Neural-network predictions for real and hypothetical materials (not first-principles results)

We ran ML-r²SCAN on sodium lutetium tetrafluoride (space group C2/m) and found that its low-frequency dielectric constant is 7.1.
We ran ML-r²SCAN on Mg<sub>2</sub>Ag<sub>3</sub>Ga (space group P2/m) and found that its plasma energy is 6.78 eV.
We ran ML-r²SCAN on the Zr<sub>2</sub>Co<sub>2</sub>Rb(100) surface (space group P4/mbm) and found that its electron work function is 2.26 eV.
We ran ML-HSE on Zr on Y's site in YPO4 (space group I41/amd) (remark: further charges may be stable) and found that its (1+/0) donor level above the valence band is 5.17 eV.
When amorphous SiO2/HfO2 with an oxide layer of 50% P and 50% Sc is calculated with ML-r²SCAN (remark: a learned potential made the glass; this method failed a lab check; the HfO2 is largely crystalline), the gate threshold voltage shift is -0.279 V.
When BaNb<sub>2</sub>Bi<sub>12</sub>Sb<sub>4</sub>Pd<sub>6</sub> (space group P2) is calculated with ML-r2SCAN+rVV10, the shear modulus G is 26.5 GPa.
We ran ML-r2SCAN+D4 on the neutral sulfur vacancy (V<sub>S</sub>) in tungsten monosulfide (space group P6<sub>3</sub>/m) (S-rich growth conditions) and found that its formation enthalpy is 3.04 eV.
When the (041) surface of Zr3As (space group Cmcm) is calculated with ML-r²SCAN, the electron work function is 3.71 eV.
We ran ML-HSE06 with spin-orbit coupling where it matters, averaged at 300 K on Ra<sub>2</sub>OTe (space group P4/nmm) and found that its average hole effective mass (HSE06) is 0.94 m_e.
We ran ML-r2SCAN with HSE06's shift on amorphous 81.8Ga<sub>2</sub>O<sub>3</sub>·12.7HfO<sub>2</sub>·5.5WO<sub>3</sub> (remark: a learned potential made the glass; this method failed a lab check) and found that its predicted E<sub>Tauc</sub> is 3.80 eV.
When a-Ga<sub>37</sub>Sb<sub>26</sub>Te<sub>37</sub> is calculated with ML-r2SCAN+rVV10 (remark: a learned potential made the glass), the modulus of elasticity is 37.3 GPa.
We ran ML-HSE on Tl<sub>3</sub>CBr<sub>5</sub> (space group P-1) and found that its predicted VBM–CBM gap is 3.10 eV.
We ran ML-r²SCAN on the (001) surface of ZrCr4P2 (space group P42/mnm) and found that its electron work function is 3.93 eV.
When MgPtGa (space group P4/nmm) is calculated with ML-r²SCAN, the bulk modulus B is 101 GPa.
When Mo as a dilute alloying solute in fcc gold is calculated with ML-r²SCAN, the solution energy referenced to the solute's elemental chemical potential is 1.35 eV.
When Sr<sub>3</sub>CeMnFeO<sub>9</sub> (space group Pmmn) is calculated with ML-HSE, the predicted VBM–CBM gap is 0.18 eV.
When BaSrW2O8 (space group R3) is calculated with ML-evGW0, the predicted VBM–CBM gap is 7.31 eV.
We ran ML-r²SCAN on amorphous Sb15Ge9Se66Te10 (remark: a learned potential made the glass) and found that its DC dielectric constant is 16.5.
When Au as a dilute alloying solute in fcc zinc metal is calculated with ML-r²SCAN, the solution energy referenced to the solute's elemental chemical potential is -0.14 eV.
We ran ML-optB86b-vdW on Ca<sub>4</sub>ZnCdCl<sub>4</sub>O<sub>4</sub> (space group Pmn2<sub>1</sub>) and found that its predicted VBM–CBM gap is 2.87 eV.
When cubic Li6PdI8 (space group Fm-3m) is calculated with ML-HSE, the predicted VBM–CBM gap is 1.49 eV.
When the neutral zinc vacancy (V<sub>Zn</sub>) in Zn<sub>3</sub>PS<sub>4</sub> (space group Pmn2<sub>1</sub>) (Zn-rich growth conditions) is calculated with ML-r²SCAN, the formation enthalpy is 1.00 eV.
When the lanthanum hexaboride(110) surface (space group Pm-3m) is calculated with ML-r²SCAN, the electron work function is 3.52 eV.
When the CdSTe (43.75% Te)–InAsP (50% P) heterointerface on a (110) GaSb substrate is calculated with ML-HSE06 + spin-orbit coupling (remark: this method failed a lab check), the VBO (CdS<sub>0.5625</sub>Te<sub>0.4375</sub> − InAs<sub>0.5</sub>P<sub>0.5</sub>) is -0.37 eV.
We ran ML-r²SCAN on NiPt2 (space group Immm) and found that its ΔE<sub>f</sub> is -0.09 eV per atom.
We ran ML-HSE on MgAl2Te4 (space group I-4) and found that its ε<sub>inf</sub> is 6.29.
We ran ML-r²SCAN on the Na<sub>3</sub>SrNb<sub>4</sub>O<sub>12</sub>(101) surface (space group P4<sub>2</sub>mc) and found that its electron work function is 3.08 eV.
When Sr<sub>3</sub>VO<sub>4</sub>(AsO<sub>4</sub>) (space group R3) is calculated with ML-HSE, the ε<sub>inf</sub> is 3.04.
We ran ML-r²SCAN on monocalcium silicate (space group P-1) (temperature: 300 K) and found that its lattice thermal conductivity κ<sub>pure</sub> of isotopically pure material is 3.6 W/m-K.
When a substitutional strontium impurity at the silver site (Sr<sub>Ag</sub>) in Ag<sub>3</sub>InS<sub>3</sub> (space group Pnma) (defect formation energy minimized over growth conditions) is calculated with ML-r2SCAN with HSE06 band edges (remark: further charges may be stable), the defect formation energy E^f for a mid-gap Fermi level is 0.81 eV.
We ran ML-r²SCAN on the Al<sub>2</sub>Ir(321) surface (space group I4/mcm) and found that its electron work function is 4.34 eV.
When Ni on Be's site in Ag2BeGeS4 (space group I-4) (in the growth that favours it most) is calculated with ML-r2SCAN with HSE06 band edges (remark: further charges may be stable), the defect formation energy E^f for a mid-gap Fermi level is 0.28 eV.